{"formula": "Te53Sb24Ge23 glass", "xc": "ML-r²SCAN+rVV10", "remark": "a learned potential made the glass", "density [g/cm^3]": 5.73}